Estimates for ideal, clean interfaces

{"formula": "I41/amd Mo2N(101) on Fm-3m Mg2Si(110)", "xc": "estimated r2SCAN+rVV10", "remark": "this method failed a lab check: work of separation", "work of separation [J/m²]": 3.16}
{"formula": "cubic InSb(100) grown on tetragonal MgF2(100)", "xc": "estimated r2SCAN+rVV10", "work of separation [J/m²]": 0.34}
{"formula": "cubic Rb2Se(110) grown on orthorhombic SrHfO3(001)", "xc": "estimated r2SCAN+rVV10", "work of separation [J/m²]": 0.85}
{"formula": "hexagonal Zn(0001) grown on tetragonal CaO2(001)", "xc": "estimated r2SCAN+rVV10", "remark": "this method failed a lab check: work of separation", "work of separation [J/m²]": 0.83}
{"formula": "tetragonal BaNb4O6(001) grown on hexagonal Be(0001)", "xc": "estimated r2SCAN+rVV10", "work of separation [J/m²]": 1.28}
{"formula": "Fm-3m Cu(110) on P6322 BaAl2O4(0001)", "xc": "estimated r2SCAN+rVV10", "remark": "this method failed a lab check: work of separation", "work of separation [J/m²]": 1.44}
{"formula": "tetragonal MnAl(001) grown on hexagonal Hf(10-11)", "xc": "estimated r2SCAN+rVV10", "work of separation [J/m²]": 4.04}
{"formula": "Fm-3m YB12(110) on Fd-3m LaPt2(110)", "xc": "estimated r2SCAN+rVV10", "work of separation [J/m²]": 3.4}
{"formula": "tetragonal AlGaAs2(100) [zincblende (110)] grown on zinc-blende BeTe(110)", "xc": "estimated r2SCAN+rVV10", "work of separation [J/m²]": 1.55}
{"formula": "cubic BP(100) grown on cubic Rb2PbCl6(100)", "xc": "estimated r2SCAN+rVV10", "work of separation [J/m²]": 0.36}
{"formula": "Mg(0001) on HfO2(210) (polar orthorhombic hafnia structure)", "xc": "estimated r2SCAN+rVV10", "remark": "this method failed a lab check: a work of adhesion's change between two substrates", "work of separation [J/m²]": 1.15}
{"formula": "pyrite-type PdAs2(100) grown on half-Heusler TmNiSb(100)", "xc": "estimated r2SCAN+rVV10", "remark": "this method failed a lab check: work of separation", "work of separation [J/m²]": 2.18}
{"formula": "cubic YPt3(111) grown on hexagonal Hf(0001)", "xc": "estimated r2SCAN+rVV10", "work of separation [J/m²]": 4.58}
{"formula": "rock-salt NdTe(100) grown on tetragonal TiH2(112)", "xc": "estimated r2SCAN+rVV10", "work of separation [J/m²]": 1.37}
{"formula": "orthorhombic Na2PtO2(001) grown on trigonal CaCd2Sb2(0001)", "xc": "estimated r2SCAN+rVV10", "work of separation [J/m²]": 0.61}
{"formula": "tetragonal TiAl3(001) grown on hexagonal SrPd5(0001)", "xc": "estimated r2SCAN+rVV10", "work of separation [J/m²]": 5.09}